Estimated by a model fitted to DFT

We ran ML-estimated r2SCAN+rVV10 on Cmcm Pd3Te2 (010)/R-3m NaInS2 (10-14) (remark: this method failed a lab check: work of separation) and found that its work per unit area to separate the interface into two free surfaces is 0.96 J/m2.
We ran ML-estimated r2SCAN+rVV10 on Im-3m Na (100)/I4/mmm TiGa3 (112) and found that its work per unit area to separate the interface into two free surfaces is 0.96 J/m2.
When P6_3/mmc Tl (0001)/I4/mcm Ni2B (110) is calculated with ML-estimated r2SCAN+rVV10, the work per unit area to separate the interface into two free surfaces is 2.4 J/m2.
We ran ML-estimated r2SCAN+rVV10 on Pnma SrSnO3 (001)/Imma NiFe2O4 (100) [spinel (110)] and found that its work per unit area to separate the interface into two free surfaces is 3.07 J/m2.